Estimated by a model fitted to DFT

| Compound | Method | Remark | W_sep [J/m2] |
|---|---|---|---|
| NiSb(0001) [P6₃/mmc] on top of ZnSe(111)B [F4̄3m] | ML-predicted r²SCAN+rVV10 | this method failed a lab check: work of separation | 2.2 |
| Ca(001) on ZrSiO4(100) (zircon structure) | ML-predicted r²SCAN+rVV10 | this method failed a lab check: a work of adhesion's change between two substrates | 1.4 |
| LaRu₂(111) [Fd3̄m] on top of Mg₃Sb₂(0001) [P3̄m1] | ML-predicted r²SCAN+rVV10 | this method failed a lab check: work of separation | 2.2 |
| YMg(110) [Pm3̄m] on top of Ni₃Sn₄(001) [C2/m] | ML-predicted r²SCAN+rVV10 | - | 2.5 |
| GdSb(100) [Fm3̄m] on top of Sc₂O₂S(0001) [P6₃/mmc] | ML-predicted r²SCAN+rVV10 | this method failed a lab check: work of separation | 1 |
| LiB₃O₅(100) [Pna2₁] on top of HfO₂(110) [Pca2₁] | ML-predicted r²SCAN+rVV10 | - | 1.6 |
| Ta(110)/PdCoO₂(011̄2) | ML-predicted r²SCAN+rVV10 | this method has passed no lab check, and failed one on pairs that react | 3.9 |
| P-3m1 AgScSe2(10-14) on P63/mmc TlInS2(10-10) | ML-predicted r²SCAN+rVV10 | - | 1 |
| R-3m Bi(01-12) on Pbcm PbO(100) | ML-predicted r²SCAN+rVV10 | this method failed a lab check: work of separation | 0.3 |
| RuAl₂(001) [Fddd] on top of RbHoSe₂(101̄4) [R3̄m] | ML-predicted r²SCAN+rVV10 | - | 1 |
| Os(0001)/TaSi₂(112̄1) | ML-predicted r²SCAN+rVV10 | this method has passed no lab check, and failed one on pairs that react | 5.1 |
| ZrH₂(112) [I4/mmm] on top of Ti₂O(101̄0) [P3̄m1] | ML-predicted r²SCAN+rVV10 | - | 2.9 |